Throughout this document, values are a machine-learned model's estimates of what the named functional would produce, not calculations or measurements. Some random noise has been added.

Note that the ML-predicted HSE06 neutral-interstitial binding energy for an extra Cl atom between lattice sites bound to a single BV defect in silicon is 4.2 eV.
For Hf on the Ge sublattice and the vanadium-on-Si substitution on neighbouring sites in SiGe, ordered as zinc blende (the real alloy is random), the pair binding energy (neutral charge states, negative if unbound) expected from ML-predicted HSE06 is 2.0 eV.
The table lists the ML-predicted r2SCAN minimum segregation energy (interface minus semiconductor interior, at the most favourable site) for interstitial C where LaB6 meets Si(001) (remark: an idealized interface) as about -2.7 eV.
Within the ML-predicted r2SCAN approximation, the work of separation (relaxed separated slabs minus the joined interface, per unit area, with the impurity on its preferred side) for Pb(001) bonded to Si-ended Mo3Si(110) (A15 structure) with 0.44 ML of H in between (remark: not checked against measurements) takes the value 0.7 J/m2.
For the neutral-pair binding energy (positive when the pair is more stable than its separate neutral parts) of a vacancy left by a missing Sn atom adjacent to Mo at a site normally held by Sn in SnO (P4/nmm), ML-predicted HSE06 yields 1.12 eV.
Method: ML-predicted HSE06; property: pair dissociation energy (energy needed to split the neutral pair into isolated neutral defects); structure: Ti on the B sublattice with a single B interstitial as its nearest neighbour in cubic BN; value: about 0.53 eV.
In the ML-predicted r2SCAN+rVV10 description of the Ru(0001)-on-Pd-ended PdCoO2(0001) (delafossite structure) interface carrying O at 4.2 atoms per nm² (remark: this method has passed no lab check, and failed one on pairs that react), the separation energy per unit area (after relaxation, impurity kept on the side that minimizes the energy) is about 3.7 J/m2.
Based on ML-predicted HSE06, the pair binding energy for a vacancy as a nearest neighbour of a substitutional Ba atom in germanium (remark: all defects neutral) is estimated at 2.7 eV.
In the case of the PdSi (MnP type)/Si(110) heterointerface hosting F at an interstitial site (remark: an idealized interface), the interfacial segregation energy (energy at the preferred interface site, taking the semiconductor interior as zero) from ML-predicted r2SCAN is -1.3 eV.
The predicted neutral-interstitial binding energy for the Na_i defect held at a vacant site bordered by three Al in substitutional positions in germanium, using ML-predicted HSE06, is 1.1 eV.
For Hf5Ga3 on Si(001) with interstitial S at the interface (remark: an idealized interface), the ML-predicted r2SCAN energy of segregation (dopant at the optimal interface site minus dopant in the semiconductor) is -2.83 eV.
Based on ML-predicted r2SCAN, the segregation energy per dopant atom for one Sb atom in place of a host Si atom at the plane of contact between Pt (fcc) and SiGe(110) (remark: an idealized interface) is estimated at about -1.00 eV.
For the PdCu3 (relaxed from COD 5910109)/Si(110) interface with the Pd_i defect (remark: an idealized interface), we find the ML-predicted r2SCAN interfacial segregation energy (energy at the preferred interface site, taking the semiconductor interior as zero) to be -1.4 eV.
